Predictions of a model fitted to DFT for known or invented materials (not first-principles results).

According to ML-r²SCAN, VAl₃Mn₄AsP₃ (space group I4/mmm) has a bulk resistivity at room temperature of 49 uOhm cm.
At the ML-r²SCAN level, Ti₆Nb₇Ge₂ (titanium niobium germanide) (space group C2/c) shows a bulk resistivity at room temperature of 174 uOhm cm.